Estimates, from a fitted model

Columns: ML-estimated thermal conductivity [W/(m K)]; ML-estimated energy of formation [eV per atom]
Lu₂Bi₂Er₂Si₆O₂₁: 2.2 -3.07
MoZnF₆ (P1̄): 2.9 -2.66
Y₀.₇Dy₀.₃PdSb: 1.7 -1.21
MgBa₂As₂: 1.0 -1.18
Ti₀.₈₅Ca₀.₁₅Mn₂P₁₂: 6.0 -0.39
In₆C₃N₂: 8 0.28
YbZn2Bi2: 1.9 -0.41
Ag₀.₉₉K₀.₀₁BiSeO: 0.59 -0.67
Eu₃La₃Rb₆As₈: 1.1 -1.07
Sm₀.₀₄Eu₁.₉₆SiO₅: 3.9 -3.45
TmSbTe: 12 -1.17
Ge(Hg2S3)2: 0.64 -0.29
ZnSiAsP: 12 -0.34
YbCsO₂: 2.5 -2.93
Sb₂Se₂.₇S₀.₃: 0.8 -0.26
GdSn₁.₃Ge₀.₇: 14 -0.69
Al₀.₃₁Ga₀.₆₉As: 13 -0.48
Sr2ZnSe3: 1.3 -1.79
V₅Na₃H₂₄Se₂₆: 1.0 -0.35
Nb₃NaBa₄O₁₂: 1.6 -3.14
Sc₄Si₃: 3.6 -0.89
KS2O4: 1.8 -1.58
FeO₀.₉₉S₀.₀₁: 5.9 -1.42
TmPdSb: 3.0 -1.19
Al₅Nd₃O₁₂: 8 -3.62
ZrSe₅ (Cmcm): 2.8 -0.77
Fe4S3: 2.8 -0.46
AuCuS: 1.2 -0.15
FeSr₂Si₂O₇: 2.1 -3.06
SnH₈N₂F₆: 2.0 -1.44
W₃Tb₄Se₄SO₂₂: 1.6 -2.27
Cd₄BaP₂: 1.0 -0.43